At the ML-r2SCAN+rVV10 level, GaS monolayer in contact with Cu3Au(111) shows a work per unit area to rigidly separate the interface of 0.50 J m-2.
At the ML model of a dielectric-dependent hybrid + spin-orbit coupling level, a SrxCa1−xHfO3 (x = 0.5)/KTaxSb1−xO3 (x = 0.5) heterostructure, pseudomorphic on PbHfO3(001) (remark: this method failed a lab check) shows a valence band offset of Sr0.5Ca0.5HfO3 with respect to KTa0.5Sb0.5O3 of -0.15 eV.
At the ML-r2SCAN with HSE06 band edges level, a vacancy on the Se sublattice in monoclinic Cu2ZnTiSe2S2 (C2) (in the growth regime where the defect forms most readily) (remark: further charges may be stable) shows an E_form (EF at midgap) of 2.80 eV.
At the ML-r²SCAN level, rhombohedral Ni3Cu (R-3m) shows a ΔHf of 0.05 eV atom⁻¹.
According to ML-r2SCAN with HSE06 band edges, a Zr-for-Y substitution in tetragonal yttrium vanadate (YVO4) (I4_1/a) (remark: further charges may be stable) has an E(0/+1) - E_VBM of 3.32 eV.
At the ML-r²SCAN level, tetragonal ThOs2Ge2 (I4/mmm) shows a ΔHf of -0.46 eV atom⁻¹.
According to ML-r²SCAN, a neutral vacancy on the N sublattice in orthorhombic YHf6Th2N10 (Cmcm) (in the nitrogen-rich limit) has a defect formation enthalpy ΔHf of 3.88 eV.
At the ML-r2SCAN+rVV10 level, rhombohedral K5V2IrSe8 (R-3m) shows a mh* of 3.3 m0.
At the ML-r²SCAN level, Mn3Co2Ga5 (P-3m1) shows a ΔHf of -0.19 eV atom⁻¹.
According to ML-HSE06, rhombohedral Mg3RhS6 (R3) has an estimated electronic band gap of 0.45 eV.
At the ML-r2SCAN with HSE06 band edges level, YIn on BP(001) (remark: this method failed a lab check) shows an n-SBH of 0.85 eV.
At the ML-r²SCAN level, a (10-1) slab of monoclinic yttrium oxytungstate (Y2WO6) (P2/c) (from the bulk band edges) shows an ionization potential of 7.17 eV.
At the ML-r2SCAN+rVV10 with HSE06 band edges level, the hexagonal Ti3Se4(10-10)/triclinic CaGe2O5(100) interface (remark: this method failed a lab check) shows an n-SBH of 0.60 eV.
According to ML-r2SCAN with HSE06's shift, amorphous Nb94Co3La3 oxide (remark: a learned potential made the glass; this method failed a lab check) has an estimated optical band gap (Tauc) of 4.13 eV.
At the ML-r2SCAN+rVV10 level, amorphous Si0.48B0.2C0.05H0.27 (mass density 2.404 g cm⁻³) (remark: a learned potential made the glass) shows a Young's modulus E of 133 GPa.
At the ML-r2SCAN and HSE06 level, monoclinic Ca2YSbO6 (Pc) shows a high-frequency dielectric constant of 3.50.
At the ML-r²SCAN level, orthorhombic Ta7Nb14Al3B36 (Cmc2_1) shows a plasma energy ħω_p of 3.93 eV.
According to ML-HSE06 + spin-orbit coupling, a CdTe/AlAs1−xSbx (x = 0.875) heterostructure, pseudomorphic on CdTe(110) (remark: this method failed a lab check) has a conduction band offset of AlAs0.125Sb0.875 with respect to CdTe of 0.14 eV.
At the ML-r2SCAN+rVV10 level, orthorhombic Ca2Sn(001)/tetragonal Sr2TiO4(001) (remark: this method failed a lab check) shows a work of separation per unit area of 1.02 J m-2.
At the ML-r2SCAN+rVV10 level, Au(001) on C-ended Ti3AlC(111) (antiperovskite structure) (remark: this method failed a lab check) shows an interface separation energy of 3.21 J m-2.
According to ML-r²SCAN, trigonal Nb3Ta8Sn (P3m1) has a modulus of rigidity (G) of 56 GPa.
At the ML-r²SCAN level, an amorphous SiO2–HfO2 dielectric stack incorporating a layer of Ag–Cs–O with cation fractions of 75% Ag and 25% Cs (remark: a learned potential made the glass; this method failed a lab check; the HfO2 is largely crystalline) shows a ΔVth of -1.351 V.
At the ML-r²SCAN level, monoclinic Y2PN (Cm) shows a conduction-band effective mass of 0.47 m0.
According to ML-RPBE, rhombohedral YTiS2(10-14) (R-3m) has an energy of adsorption of OH (GGA-RPBE) of -1.31 eV.
At the ML-r²SCAN level, amorphous Al2O3 covered by Al3Pd (remark: a learned potential made the glass; this method failed a lab check) shows an EWF of 3.68 eV.
According to ML-r²SCAN, orthorhombic ScZnAl (Imma) has an estimated electronic band gap of 0.00 eV.
At the ML-r2SCAN+rVV10 level, tetragonal Hf3Te2(001)/rhombohedral AgScO2(0001) (remark: this method failed a lab check) shows a work of separation per unit area of 1.02 J m-2.
At the ML-r2SCAN+U level, monoclinic Rb2NiAuO4 (Cm) (300 K) shows a monoisotopic lattice thermal conductivity of 2.97 W m-1 K-1.
According to ML-r2SCAN with HSE06 band edges, N vacancy in HgAl4N4Se (R3m) (remark: further charges may be stable) has an acceptor ionization energy (−1/0) of 1.75 eV.
According to ML-r2SCAN, without spin-orbit coupling, over all directions, Y6Ge3S14 (I41md) has a conduction-band effective mass of 1.92 m0.
According to ML-r²SCAN, monoclinic cobalt(II) metavanadate (CoV2O6) (C2/c) (300 K) has a monoisotopic lattice thermal conductivity of 2.80 W m-1 K-1.
According to ML-r²SCAN, amorphous Se54S25Ge21 (remark: a learned potential made the glass) has a zero-frequency dielectric constant of 6.75.